- C7Na9FO2 (space group C2/c): ML-r2SCAN+SOC spin-splitting parameter α of the conduction band 0.0000 eV Å
- rubidium periodate (RbIO4) (space group P21/c): ML-r2SCAN+SOC spin-splitting parameter α of the conduction band 0.0000 eV Å
- C3HF6LiO4S2 (space group C2/c): ML-r2SCAN+SOC spin-splitting parameter α of the conduction band 0.0000 eV Å
- O3H6BrN3S2 (space group Amm2): ML-r2SCAN+SOC spin-splitting parameter α of the conduction band 0.0810 eV Å
- C12H12CoN8 (space group P21/c): ML-r2SCAN+SOC spin-splitting parameter α of the conduction band 0.0000 eV Å
- Li4RbBr5 (space group Immm): ML-r2SCAN+SOC spin-splitting parameter α of the conduction band 0.0000 eV Å
- LiAg5Sb2Br12 (space group C2/m): ML-r2SCAN+SOC spin-splitting parameter α of the conduction band 0.0000 eV Å
- RbTlPbBr6 (space group P312): ML-r2SCAN+SOC spin-splitting parameter α of the conduction band 0.0952 eV Å
- Mg2CuO2Cl (space group R-3m): ML-r2SCAN+SOC spin-splitting parameter α of the conduction band 0.0000 eV Å
- ZrZnSn (space group C2): ML-r2SCAN+SOC spin-splitting parameter α of the conduction band 0.2109 eV Å
- Li7P2H (space group R-3m): ML-r2SCAN+SOC spin-splitting parameter α of the conduction band 0.0000 eV Å
- CuBaBiS3 (space group Pnma): ML-r2SCAN+SOC spin-splitting parameter α of the conduction band 0.0000 eV Å
- Sr(SCN)Cl (space group P21/m): ML-r2SCAN+SOC spin-splitting parameter α of the conduction band 0.0000 eV Å
- LiIrCl4 (space group C2/m): ML-r2SCAN+SOC spin-splitting parameter α of the conduction band 0.0000 eV Å
- BaY2In2Se7 (space group Pbam): ML-r2SCAN+SOC spin-splitting parameter α of the conduction band 0.0000 eV Å
- C38H30Cl2O2 (space group P-1): ML-r2SCAN+SOC spin-splitting parameter α of the conduction band 0.0000 eV Å
- silver hexafluoroantimonate (AgSbF6) (space group Fm-3m): ML-r2SCAN+SOC spin-splitting parameter α of the conduction band 0.0000 eV Å
- C10H8Bi4O2 (space group P-1): ML-r2SCAN+SOC spin-splitting parameter α of the conduction band 0.0000 eV Å
- Sr14Nb7Ga7H2O43 (space group P21/c): ML-r2SCAN+SOC spin-splitting parameter α of the conduction band 0.0000 eV Å
- CH3OSeBr (space group P21/c): ML-r2SCAN+SOC spin-splitting parameter α of the conduction band 0.0000 eV Å
- Sr2ZnH6S3Br6 (space group P-1): ML-r2SCAN+SOC spin-splitting parameter α of the conduction band 0.0000 eV Å
- CaBaSe2 (space group Pbca): ML-r2SCAN+SOC spin-splitting parameter α of the conduction band 0.0000 eV Å
- K10Hf2Th3U5S30 (space group P4/mmm): ML-r2SCAN+SOC spin-splitting parameter α of the conduction band 0.0000 eV Å
- RbMoAuSeO8 (space group P21): ML-r2SCAN+SOC spin-splitting parameter α of the conduction band 0.1209 eV Å
- Rb3AlTe3 (space group P21/c): ML-r2SCAN+SOC spin-splitting parameter α of the conduction band 0.0000 eV Å
- HgSeF5 (space group C2/c): ML-r2SCAN+SOC spin-splitting parameter α of the conduction band 0.0000 eV Å
- Ag3InMnSe4 (space group P-43m): ML-r2SCAN+SOC spin-splitting parameter α of the conduction band 0.0982 eV Å
- K3RbBe2Cl8 (space group P-3m1): ML-r2SCAN+SOC spin-splitting parameter α of the conduction band 0.0000 eV Å
- CaRh2O4 (space group Pnma): ML-r2SCAN+SOC spin-splitting parameter α of the conduction band 0.0000 eV Å
- Ba3MgSO8 (space group C2/c): ML-r2SCAN+SOC spin-splitting parameter α of the conduction band 0.0000 eV Å
- Na6ZnGe2 (space group C2/m): ML-r2SCAN+SOC spin-splitting parameter α of the conduction band 0.0000 eV Å
- Li3Ge4F19 (space group P-1): ML-r2SCAN+SOC spin-splitting parameter α of the conduction band 0.0000 eV Å